Calculated results with some random noise added

| Formula | Symmetry | Case | Theory | Remark | Result |
|---|---|---|---|---|---|
| zinc-blende SiGe | F-43m | Sb on Si's site next to a vacancy of Ge, an ordered alloy | approximate HSE06 | Sb_Si–v_Ge(-1) can rearrange into a lower defect; Sb_Si–v_Ge(-2) can rearrange into a lower defect; Sb_Si–v_Ge can rearrange into a lower defect | transition level ε(-1/-2) measured from the VBM 0.53 eV |
| HfO2 (hafnium dioxide) | Pca21 | Si_Hf–Y_Hf complex | approximate HSE06 | the host may rearrange around Si_Hf–Y_Hf(+1) | transition level ε(+1/0) measured from the VBM 1.06 eV |
| GaAs (gallium(III) arsenide) | - | Si_Ga–v_As complex | approximate HSE06 | Si_Ga–v_As can rearrange into a lower defect | transition level ε(+2/0) measured from the VBM 0.66 eV |
| GaN (gallium(III) nitride) | - | C_Ga–C_N complex | approximate HSE06 | the host may rearrange around C_Ga–C_N(+4); C_Ga–C_N(+4) may not be converged; the host may rearrange around C_Ga–C_N(+3) | transition level ε(+4/+3) measured from the VBM 0.41 eV |